Machine-learning estimates, not calculations

ZnTe(110) covered by α-W(110) was studied in estimated r²SCAN+rVV10 (remark: this method failed a lab check: work of separation), where its work of interfacial separation equals 1.8 J/m^2.